Formula & Symmetry & Functional & Remark & Maximum zone-center phonon frequency (no LO-TO splitting) [cm-1] \\
\hline
AgGaSeS & I212121 & ML-r2SCAN & without LO-TO splitting & 337 \\
Ce5K2F12 & #12 & ML-PBEsol+U & without LO-TO splitting & 359 \\
Sc4In2Ni3C3O18 & #2 & ML-r2SCAN+U & without LO-TO splitting & 1385 \\
Ra3TiZn3Cu3O11 & I4/mcm & ML-r2SCAN0 & without LO-TO splitting & 781 \\
BaCo2O4 & #59 & ML-r2SCAN+U & without LO-TO splitting & 647 \\
lanthanum tantalate & #13 & ML-r2SCAN & without LO-TO splitting & 803 \\
Sc3TiO6 & #128 & ML-r2SCAN & without LO-TO splitting & 710 \\
BaSc2(SO3)4 & #2 & ML-r2SCAN & without LO-TO splitting & 1094 \\